Im-3m Ta(100) on F-43m AlAs(110) was studied in ML-r2SCAN+rVV10 with HSE06 band edges (remark: this method failed a lab check), where its n-type Schottky barrier equals 0.84 eV. Within ML-r2SCAN+rVV10 with HSE06 band edges, the cubic SrMg(111)/orthorhombic SnS(100) interface (remark: this method failed a lab check) is found to have an n-type Schottky barrier of 0.18 eV. Pm-3m TbHg(100) on P212121 As2O5(101) was studied in ML-r2SCAN+rVV10 with HSE06 band edges (remark: this method failed a lab check; 4f levels left out), where its n-type Schottky barrier equals 0.11 eV. the cubic LaNi2(110)/tetragonal AcOCl(001) interface was studied in ML-r2SCAN+rVV10 with HSE06 band edges (remark: this method failed a lab check), where its n-type Schottky barrier equals 1.13 eV. P4/mbm Hf3Ge2(100) on Fm-3m CaSe(100) was studied in ML-r2SCAN+rVV10 with HSE06 band edges (remark: this method failed a lab check), where its n-type Schottky barrier equals 0.43 eV. Within ML-r2SCAN+rVV10 with HSE06 band edges, Fm-3m HoAs(100) on F-43m BN(110) (remark: this method failed a lab check; 4f levels left out) is found to have an n-type Schottky barrier of 2.19 eV. Within ML-r2SCAN+rVV10 with HSE06 band edges, Fm-3m Pd(111) on Fm-3m CrN(100) (remark: this method failed a lab check) is found to have an n-type Schottky barrier of 0.53 eV. Within ML-r2SCAN+rVV10 with HSE06 band edges, the hexagonal TaSi2(0001)/tetragonal MgF2(100) interface (remark: this method failed a lab check) is found to have an n-type Schottky barrier of 2.35 eV. the fcc Pd(111)/orthorhombic InGaN2(010) [wurtzite (10-10)] interface was studied in ML-r2SCAN+rVV10 with HSE06 band edges (remark: this method failed a lab check), where its n-type Schottky barrier equals 0.46 eV. the hexagonal Ru(10-10)/hexagonal SrCuAs(11-20) interface, coincidence cell 3 was studied in ML-r2SCAN+rVV10 with HSE06 band edges (remark: this method failed a lab check), where its n-type Schottky barrier equals 0.41 eV. Within ML-r2SCAN+rVV10 with HSE06 band edges, I4/mcm Nb5Si3(100) on R-3m B(11-20) (remark: this method failed a lab check) is found to have an n-type Schottky barrier of 1.65 eV. Within ML-r2SCAN+rVV10 with HSE06 band edges, the fcc Pd(111)/zinc-blende ZnTe(110) interface (remark: this method failed a lab check) is found to have an n-type Schottky barrier of 1.08 eV.